* Ti3AsS [Cmcm]: ML-DFT (r2SCAN) solar absorptance αs (opaque) 42.1 %
* BaMg3GeN4 [Cm]: ML-DFT (r2SCAN) highest LO phonon frequency at Γ 745 cm⁻¹
* TaNiCuAl [F-43m]: ML-DFT (r2SCAN) lowest plasmon energy 17.6 eV
* KScCl4 [P-1]: ML-r2SCAN+rVV10 V/N 27.2 Å³ per atom
* SrLi3Gd3Ag6Sn6Bi2 [P-3m1]: ML-DFT (r2SCAN) N(EF) 0.180 per eV per atom
* Ni2CoWO6 [C2/m]: ML-r2SCAN+U shifted to the HSE06 gap zero-frequency electronic refractive index 2.30
* PdIn2 [Fddd]: ML-DFT (r2SCAN) absorptive part of the interband relative permittivity at 0.5 eV 93
* In2PdSc [Cmmm]: ML-DFT (r2SCAN) CIELAB lightness 79.1
* BaLaAuSe3 [Pnma]: ML-r2SCAN+rVV10 me*[001] 1.44 m_e
* Sr6YMn(BO3)6 [P-1]: ML-r2SCAN+U energy separation to the next conduction band of the same spin 2.42 eV
* Ca2Pt3Ga2 [C2/m]: ML-DFT (r2SCAN) absorptive part of the interband relative permittivity at 1.25 eV 22.3
* AgBiCdSe3 [Cmcm]: ML-r2SCAN+rVV10 and r2SCAN hole Fröhlich coupling constant 1.24